Within ML-r2SCAN, a (11-1) slab of Sr12PdSn5O24 (space group P-1) (from the bulk band edges) is found to have an ionization potential (IP) of 4.38 eV.
an amorphous SiO2/HfO2 stack with an oxide layer whose cations are 75% lithium and 25% magnesium was studied in ML-r2SCAN (remark: a learned potential made the glass; this method failed a lab check; the HfO2 is largely crystalline), where its Vt shift equals -0.750 V.
melt-quenched amorphous Ca61P18Si11Au10 was studied in ML-r2SCAN (remark: a learned potential made the glass), where its energy of formation ΔEf equals -0.60 eV atom⁻¹.
Within ML-HSE06, a (111) slab of CdSc2Te4 (space group Fd-3m) (from the bulk band edges) is found to have an ionization potential (IP) of 4.75 eV.
Pd2B on α-Ga2O3(0001) was studied in ML-r2SCAN with HSE06 band edges (remark: this method failed a lab check), where its n-SBH equals 1.06 eV.
Within ML-HSE06, CsTl3Au4S4 (space group Pnma) is found to have an estimated bandgap of 1.95 eV.
rubidium hexachlorouranate(IV) (Rb2UCl6) (space group C2/m) was studied in ML-r2SCAN+U+rVV10, where its effective mass of electrons equals 15.5 m0.
Within ML-r2SCAN, Cs4RbNa4Ga3P6 (space group Pc) is found to have a κL (avg., isotopically pure, 300 K, r2SCAN-BTE) of 0.53 W/m-K.
the GaAsSb (31.25% Sb)/InAlAs (43.75% In) interface (substrate: InP(001)) was studied in ML-HSE06 + SOC (remark: this method failed a lab check), where its conduction-band offset (In0.4375Al0.5625As minus GaAs0.6875Sb0.3125) equals 0.27 eV.
A dilute Sn impurity in A15 tungsten was studied in ML-r2SCAN, where its solution enthalpy referenced to the pure solute element equals 1.64 eV.
Within ML-r2SCAN, the (010) surface of Co2PdSe4 (space group C2/m) is found to have a surface energy per unit area of 0.53 J/m2.
Within ML-r2SCAN+rVV10, Y8O10(O2)F2 (space group C2/m) (remark: without LO-TO splitting) is found to have a highest Γ-point phonon frequency of 691 cm-1.